Crystal & Symmetry & Theory & Remark & Result \\
\hline
orthorhombic Cr$_{2}$GeHgMn$_{2}$S$_{8}$ & Cmm2, No. 35 & ML-HSE06 & without LO-TO splitting & ω$_{max}$(Γ) 398 cm-1 \\
MoP(10-10)/GaAs(111)A, coincidence cell 2 & - & ML-r²SCAN+rVV10 & this method failed a lab check & work per unit area to separate the interface into two free surfaces 1.39 J/m2 \\